Surrogate-model predictions for possibly hypothetical materials:

Compound	Space group	Theory	Enthalpy of formation [eV per atom]
V2Sr2O7	C2/m, no. 12	ML-DFT-r2SCAN	-3.0
CuAlO5As	Pnma, no. 62	ML-r2SCAN+U	-1.9
ScMnKF6	P-31c, no. 163	ML-r2SCAN+U	-3.6
Nb6Cu6Ag2Sb	C2/m	ML-DFT-r2SCAN	0.0
Sb4H6ClCuN10	P2/c, no. 13	ML-r2SCAN+rVV10	0.0
PaHO2	R3m, no. 160	ML-r2SCAN+rVV10	-2.9
C7H8BBrO3	P-1, no. 2	ML-r2SCAN+rVV10	-0.5
Er3Sc3Ag2Sn6Au4	P-62m	ML-DFT-r2SCAN	-0.7
BiMg2Sc3S8	R-3m	ML-DFT-r2SCAN	-1.7
Hf3Se4	P63/m, no. 176	ML-r2SCAN+rVV10	-1.4
Nb4CuNa3O12	P-4m2, no. 115	ML-DFT-r2SCAN	-2.6
Rh2SrC2	P-6m2, no. 187	ML-DFT-r2SCAN	0.0
Li3C2As	P3m1, no. 156	ML-DFT-r2SCAN	-0.3
Ir6In3Mn14Ta18	Pmm2, no. 25	ML-DFT-r2SCAN	-0.2
(AsO2)B2F7	C2/c	ML-r2SCAN+rVV10	-2.6
IrPb2Sb	I-42d	ML-r2SCAN+rVV10	0.1
TlAsSe2	P-1, no. 2	ML-DFT-r2SCAN	-0.3
Sc2CdTe4	Fd-3m, no. 227	ML-DFT-r2SCAN	-1.2
CaZrMn6Fe6Pd8	Pm	ML-DFT-r2SCAN	-0.3
GaInLa4	C2/m, no. 12	ML-DFT-r2SCAN	-0.4
Be16Zn15MgTe32	I-4m2, no. 119	ML-HSEsol	-0.5
Au3NiMg4Y4	P63mc, no. 186	ML-DFT-r2SCAN	-0.6
Ti4CeSr3O12	Pm, no. 6	ML-r2SCAN+U	-3.5
C18H20N8O2Pd	R-3m	ML-r2SCAN+rVV10	-0.1